README: all listed values are machine-learned estimates of what the stated method would give and should not be cited as calculations or measurements. Some random noise has been added.

In ML-predicted HSE06, the total binding energy (fully separated minus clustered, neutral charge states throughout) associated with the Al2Te2V cluster in germanium is 5.85 eV.
The work of separation for Cu(111) in contact with YTaO4(010) (M′-fergusonite structure) across an interface containing an amount of S equivalent to 0.40 ML (remark: this method failed a lab check: a work of adhesion's change between two substrates), according to ML-predicted r2SCAN+rVV10, is 0.4 J/m².
Based on ML-predicted HSE06, the complex binding energy (sum of the two neutral formation energies minus that of the neutral pair) for hexagonal La2O3 containing one Li atom in place of a host La atom and the Ga-on-La substitution as nearest neighbours is estimated at 0.4 eV.
Note on substitutional P at the interface of NiSi on SiGe(110) (remark: an idealized interface): bulk-to-interface transfer energy (dopant energy at the best interface site minus that in the semiconductor) with ML-predicted r2SCAN is about -1.1 eV.
The ML-predicted HSE06 result for the attachment energy (one extra neutral interstitial joining a neutral cluster, positive if bound) of the C_i defect bound to a vacancy decorated with four In on adjacent substitutional sites in silicon is about 1.8 eV.
Note that the ML-predicted r2SCAN interface segregation energy (referenced to the dopant inside the semiconductor, negative if the best interface site attracts it) for the B_Si substitutional defect at the plane of contact between amorphous Ta0.8B0.2O2.3 and Si3Ge(001) (remark: an idealized interface; a learned potential made the glass) is 0.3 eV.
Evaluating the incremental binding energy (separate cluster and interstitial minus the combined complex, all neutral) for vanadium at an interstitial site bound to a complex of one vacancy and three Bi on adjoining lattice sites in Ge with ML-predicted HSE06 gives about 1.7 eV.
Q: What is the ML-predicted r2SCAN interfacial segregation energy (energy at the preferred interface site, taking the semiconductor interior as zero) for an extra Cl atom between lattice sites at the buried interface of NiSi-covered Ge(110) (remark: an idealized interface)? A: about -2.3 eV.
Using ML-predicted HSE06, we find that the pair binding energy for substitutional Li on the Ge site in the first coordination shell of the La-on-Ge substitution in Ge (Fd-3m) (remark: all defects neutral) is about 2.73 eV.
The ML-predicted HSE06 value of the binding energy (cost of moving the two defects far apart, all species neutral) for the 1NN complex of Cd at a site normally held by Si with an extra C atom between lattice sites in SiGe (F-43m) is 0.9 eV.
The ML-predicted r2SCAN best-site segregation energy for an interface between PdSi (MnP type) and Ge(001) containing the Mn_i defect (remark: an idealized interface) is -2.05 eV.
[ML-predicted HSE06] The pairing energy (isolated neutral defects minus neutral pair, positive if bound) for substitutional Ga on the N site immediately neighbouring Cu at an interstitial site in orthorhombic Si2N2O is about 4.0 eV.
The ML-predicted HSE06 functional places the neutral-pair binding energy (positive when the pair is more stable than its separate neutral parts) for the nearest-neighbour pair of a single Sb atom replacing N and S occupying one N site in BN (F-43m) at 0.3 eV.
In this work, the work of adhesion (energy per area to part the interface into relaxed surfaces, leaving the impurity where the energy is lower) for W(110) on V-ended A15-type V3Si(001) with Si at an areal density of 6.9 nm^-2 between them (remark: not checked against measurements) at the ML-predicted r2SCAN level is about 3.9 J/m2.
The segregation energy (minimum dopant energy over interface sites minus its energy within the semiconductor) for an extra Pd atom between lattice sites at the buried interface of Yb3Ge5-covered SiGe(001) (remark: an idealized interface), according to ML-predicted r2SCAN, is -2.70 eV.
What does ML-predicted HSE06 give for the defect binding energy (pair and separate parts all uncharged, positive means bound) of the Ge-on-Zn substitution with C at a site normally held by S as its nearest neighbour in ZnS? about 5.27 eV.
The solute segregation energy (energy with the dopant at its preferred interface site less that with it in the semiconductor) obtained with ML-predicted r2SCAN for interstitial Ta where Hf2Cu meets Si(110) (remark: an idealized interface) is -2.22 eV.
Note on the Pt_i defect next to Sc substituting for Ce in fluorite CeO2: pairing energy (isolated neutral defects minus neutral pair, positive if bound) with ML-predicted HSE06 is 2.4 eV.
